Values estimated by a neural network for materials that may not exist:

Compound & Space group & System & Theory & Remark & Result \\
\hline
CsAsTeO$_{6}$ & P312 & neutral V$_\text{O}$, O-rich & ML-DFT-HSE06 & - & formation enthalpy 2.44 eV \\
TaIr$_{3}$ contact on SiGe (110) & - & - & ML-r²SCAN with HSE06 band edges & this method failed a lab check & n-type Schottky barrier 0.72 eV \\
CaAgAs2 & Pnma & (001) surface & ML-DFT-r2SCAN & - & specific surface energy 0.63 J/m^2 \\
MgBeSn$_{2}$P$_{4}$ & I$\bar{4}$ & Fe$_\text{Mg}$ & ML-r²SCAN with HSE06 band edges & further charges may be stable & trap level E$_{t}$ − E$_{v}$ (+/0) 0.47 eV \\
MgAl$_{2}$ZrN$_{4}$ & I$\bar{4}$2m & Al$_\text{Zr}$ & ML-DD-RSH-CAM & further charges may be stable & trap level E$_{t}$ − E$_{v}$ (0/-) 1.42 eV \\
Sn & I41/amd & dilute Al solute & ML-DFT-r2SCAN & - & solution energy relative to the elemental solute 0.38 eV \\
amorphous Po53Si47 at 2.368 g/cm³ & - & - & ML-r²SCAN+rVV10 & a learned potential made the glass & formation energy relative to the pure elements 0.24 eV/atom \\
Ra$_{8}$In$_{8}$O$_{19}$ & Cm & (11$\bar{2}$) facet & ML-r²SCAN+rVV10 & - & ionisation energy 3.89 eV \\